Rough figures, taken from calculations and perturbed at random.

The short answer is that the approximate DFT (r2SCAN) transition level above valence band (-1/-3) for S on O's site next to W on Hf's site in monoclinic HfO2 (P21/c) (remark: some electrons of S_O–W_Hf(-3) may be the host's own; a level of S_O–W_Hf may be missing) is 4.27 eV.
Based on approximate PBE0, the transition level above valence band (0/-1) for B at the Si position in HfSiO₄ (I4₁/amd) is estimated at 1.47 eV.
For the Ca-Ti pair (Ca_Ga–Ti_Ga) in β-Ga₂O₃ (remark: at or just beyond a band edge in HSE06), the transition level above valence band (0/-1) at the approximate PBE0 level of theory is about 4.71 eV.
For the transition level above valence band (+2/0) for a vacancy of As next to interstitial H in zinc-blende AlAs (F-43m), the approximate hybrid DFT (HSE06) value is 1.0 eV.
Within the approximate hybrid DFT (HSE06) approximation, the transition level above valence band (0/-2) for interstitial H next to interstitial H in ZrSiO4 (I41/amd) takes the value 5.71 eV.
What does approximate PBE0 give for the transition level above valence band (+1/0) of a hafnium–oxygen divacancy (V_Hf–V_O) in HfO₂ (Pca2₁) (remark: the host may rearrange around v_Hf–v_O(+1); the host may rearrange around v_Hf–v_O(0))? about 1.87 eV.
We report the approximate hybrid DFT (HSE06) transition level above valence band (+1/0) for the P-vacancy pair (P_S–V_Mo) in molybdenite (MoS₂) (P6₃/mmc) (remark: P_S–v_Mo(+1) can rearrange into a lower defect; P_S–v_Mo(0) can rearrange into a lower defect; P_S–v_Mo can rearrange into a lower defect; at or just beyond a band edge in HSE06) as about -0.2 eV.
